Estimated by a model fitted to DFT

When a single Pt atom replacing C directly beside interstitial Li in 3C-SiC is calculated with surrogate HSE06 (remark: shallow levels aren't counted), the transition level above valence band (0/-1) is 1.7 eV.
When the Li_Hf-N_O complex in monoclinic HfO2 is calculated with surrogate HSE06, the binding energy of the complex formed via Li_Hf(-3) + N_O(-1) → Li_Hf–N_O(-4) is -1.05 eV.